Surrogate-model predictions for materials that may not exist (not calculations).

We ran ML-r²SCAN+rVV10 on the Ni (100)/1L MoSSe (Se side down) contact and found that its unrelaxed work of separation W<sub>sep</sub> is 1.45 J/m2.
We ran ML-r²SCAN+rVV10 on the graphite/1L α-In<sub>2</sub>Se<sub>3</sub> (tetrahedral In down) contact and found that its unrelaxed work of separation W<sub>sep</sub> is 0.27 J/m2.
When the Mo (111)/1L PtS<sub>2</sub> contact is calculated with ML-r²SCAN+rVV10, the unrelaxed work of separation W<sub>sep</sub> is 4.37 J/m2.
We ran ML-r²SCAN+rVV10 on the RhTe<sub>2</sub>/1L PtTe<sub>2</sub> contact and found that its unrelaxed work of separation W<sub>sep</sub> is 0.53 J/m2.
When the In (101)/1L WSe<sub>2</sub> contact is calculated with ML-r²SCAN+rVV10, the unrelaxed work of separation W<sub>sep</sub> is 0.39 J/m2.
We ran ML-r²SCAN+rVV10 on the Zn (10-10)/1L BiOI contact and found that its unrelaxed work of separation W<sub>sep</sub> is 0.30 J/m2.
We ran ML-r²SCAN+rVV10 on the Ga (010)/1L MoTe<sub>2</sub> contact and found that its unrelaxed work of separation W<sub>sep</sub> is 0.64 J/m2.
When the Ti<sub>2</sub>CCl<sub>2</sub>/1L PdSe<sub>2</sub> contact is calculated with ML-r²SCAN+rVV10, the unrelaxed work of separation W<sub>sep</sub> is 0.22 J/m2.
When the PdBi<sub>2</sub>/1L PdS<sub>2</sub> contact is calculated with ML-r²SCAN+rVV10, the unrelaxed work of separation W<sub>sep</sub> is 0.39 J/m2.
We ran ML-r²SCAN+rVV10 on monolayer MoS2 on VN(100) and found that its unrelaxed work of separation W<sub>sep</sub> is 0.68 J/m2.
When the Co (10-10)/1L SnS<sub>2</sub> contact is calculated with ML-r²SCAN+rVV10, the unrelaxed work of separation W<sub>sep</sub> is 5.77 J/m2.
We ran ML-r²SCAN+rVV10 on the Cu (100)/1L WSe<sub>2</sub> contact and found that its unrelaxed work of separation W<sub>sep</sub> is 0.86 J/m2.